U4Os7Si6 (I4/mmm, No. 139) by ML-DFT (PBEsol) → phonon-limited resistivity at 300 K 123 μΩ cm
PbI2 monolayer contacted by TiN(110) by ML-r²SCAN+rVV10 → unrelaxed work of separation 1.61 J/m²
Bi4IrIn (F-43m, No. 216) by ML-r2SCAN meta-GGA → predicted band gap 0.00 eV
Ba2CaAl2P4 (C2/m, No. 12), C substitutional on P (CP) by ML-HSE06 hybrid DFT (remark: further charges may be stable) → transition level above valence band (0/-1) 0.10 eV